Properties predicted by machine learning for real and hypothetical materials (not first-principles results).

Ta2NiTe5 (001) surface (Cmcm) by ML-r²SCAN → surface formation energy 0.06 J/m^2
Ag6Sn (R-3m) by ML-r²SCAN → ΔH_f 0.05 eV per atom
cubic iridium (111)/hexagonal tungsten disulfide (0001) contact by ML-r2SCAN+rVV10 with HSE06 band edges (remark: this method failed a lab check) → φ_Bn 0.78 eV
CdMg4Se5 (R3m), interstitial Mg by ML-HSE (remark: further charges may be stable) → (+1/0) CTL above the VBM 2.63 eV
IrAl (001) surface (P4/mmm) by ML-r²SCAN → work function Φ 3.98 eV
HfNi2Si2 on Si(110) by ML-r2SCAN with HSE06 band edges (remark: this method failed a lab check) → φ_Bn 0.51 eV
a-AgYO2/gallium nitride by ML-r2SCAN with hybrid band edges (remark: a learned potential made the glass; this method failed a lab check) → conduction band offset of AgYO2 with respect to GaN -0.05 eV
orthorhombic Y3GaO6 (110) covered by α-B6O (10-11) by ML-r2SCAN+rVV10 (remark: this method failed a lab check) → W_sep 2.27 J/m^2
Na7Ge16Bi8HO48 (P-1), T = 300 K by ML-r2SCAN+U → k_L (no isotope scattering) 1.09 W m-1 K-1
Eu3FeGe2O8 (P-3m1) by ML-r2SCAN+U (remark: without LO-TO splitting) → highest optical phonon frequency at Γ 808 1/cm
HfNi4Rh (F-43m) by ML-r²SCAN → ΔH_f -0.41 eV per atom
B10H13ClN4O3 (P-1) by ML-r2SCAN+rVV10 → ΔH_f -0.60 eV per atom
Na3Ga2N3 (0001) surface (R-3m) by ML-r²SCAN → ionization energy 2.04 eV
Sc6ZnCu2Au3C3 (R-3) by ML-r²SCAN → ΔH_f -0.59 eV per atom
CoAc2Se4 (Fd-3m), at 300 K by ML-r2SCAN+U → k_L (no isotope scattering) 2.23 W m-1 K-1
amorphous Ge0.63W0.15Ti0.15La0.07O2.11 by ML-r2SCAN+rVV10 (remark: a learned potential made the glass) → volumetric mass density 4.32 g cm⁻³
amorphous Al0.69Hf0.31O1.66 by ML-r2SCAN with HSE06's shift (remark: a learned potential made the glass; this method failed a lab check) → predicted Tauc gap energy E_T 5.88 eV
Sn4Y2S (R-3m), V(S)^0, S-rich regime by ML-r2SCAN+rVV10 → ΔE_f 4.50 eV
Sr2ErTa3O12 (P-421m) by ML-r2SCANh → high-frequency dielectric constant 4.09
RaGe7N10 (Pc) by ML-r²SCAN → total (electronic + ionic) dielectric constant 14.1
IrS2 (Pnma), N on S's site, in the growth that favours it most by ML-r2SCAN with HSE06 band edges (remark: further charges may be stable) → formation energy for E_F in the middle of the band gap 2.90 eV
Na2ZnAgF8 (Pbcm) by ML-HSE → predicted energy band gap 2.22 eV
Na5Ti2Ge2O9(PO4) (P-1) by ML-r²SCAN → hole mass 12.0 m₀
CsScS2 (11-20) surface (P6_3/mmc), from the bulk band edges by ML-r2SCAN+rVV10 → ionization energy 4.43 eV
interface of In0.75Al0.1875Ga0.0625As0.75Sb0.25 with aluminum antimonide, pseudomorphic on InP(001) by ML-HSE06+SOC (remark: this method failed a lab check) → conduction band offset of AlSb with respect to In0.75Al0.1875Ga0.0625As0.75Sb0.25 0.70 eV
LaPtGe (P6_3/mmc) by ML-r²SCAN → ω_p 4.23 eV
Ti2PtAl (P4/mmm) by ML-r²SCAN → shear modulus of elasticity 65 GPa
Sb2Ni4O9 (C2/m) by ML-HSE → high-frequency dielectric constant 4.16
tetragonal copper indium diselenide (110) covered by tetragonal barium peroxide (001) by ML-r2SCAN+rVV10 (remark: this method failed a lab check) → W_sep 0.43 J/m^2
AgAuS4 (P2/c) by ML-r²SCAN (remark: without LO-TO splitting) → highest optical phonon frequency at Γ 473 1/cm
NiNb3F18 (P321), niobium diffusing interstitially, ion charge: 2, path: the easiest by ML-r2SCAN+rVV10 on a learned potential's paths → diffusion barrier 1.75 eV
interface of LaAl0.5Sc0.5O3 with lead titanate, pseudomorphic on NdGaO3(001) by an ML model of a dielectric-dependent hybrid+SOC (remark: this method failed a lab check) → valence band offset of LaAl0.5Sc0.5O3 with respect to PbTiO3 -1.29 eV